amorphous SiO2/HfO2 with an oxide layer of 75% C and 25% Ta / ML-r2SCAN (remark: a learned potential made the glass; this method failed a lab check; the HfO2 is largely crystalline) / threshold-voltage change (ΔV$_{TH}$): -0.512 V
C2/c Ta2O5(100) on I-42d AgGaTe2(103) / ML-r2SCAN+rVV10 with HSE06 band edges / band offset VBM(film) − VBM(substrate): -3.70 eV
Zn$_2$AlGa$_3$Se$_8$ (space group I$\bar{4}$m2) / ML-HSE06 / high-frequency dielectric constant ε$_∞$: 6.53
Mg3Si on amorphous Al2O3 / ML-r2SCAN (remark: a learned potential made the glass; this method failed a lab check) / metal gate effective work function: 3.31 eV